Predictions of a model fitted to DFT for real and hypothetical materials (not calculations)

amorphous 83SnO$_{2}$-17SiO$_{2}$ (mol%) / ML-r2SCAN+rVV10 (remark: a learned potential made the glass) / formation energy E$_{f}$: -1.90 eV atom⁻¹
ZnCoSn$_{2}$O$_{6}$ [R3] / ML-r2SCAN+U and HSE06 / total (electronic + ionic) dielectric constant: 12.3
CaLaGa$_{3}$S$_{7}$ [P2$_{1}$] / ML-DFT-HSE06 / optical dielectric constant: 5.27
a-Si$_{0.83}$Mg$_{0.17}$O$_{1.377}$N$_{0.302}$ / ML-DFT-HSE06 (remark: a learned potential made the glass) / predicted bandgap energy with band tails included: 4.78 eV
SrCaGaF$_{7}$ [P2/c], (111) facet, from the bulk band edges / ML-DFT-HSE06 / ionization energy: 10.11 eV
Mg5As4 [Cmce], (001) surface, from the bulk band edges / ML-DFT-HSE06 / ionization energy: 4.19 eV
Mg$_{3}$MnFe$_{8}$O$_{16}$ [I$\bar{4}$2d] / ML-r2SCAN+U / B$_{0}$: 177 GPa
amorphous 26.6La$_{2}$O$_{3}$-43TiO$_{2}$-30.4ZrO$_{2}$ (mol%) / ML-r2SCAN+rVV10 (remark: a learned potential made the glass) / formation energy E$_{f}$: -3.64 eV atom⁻¹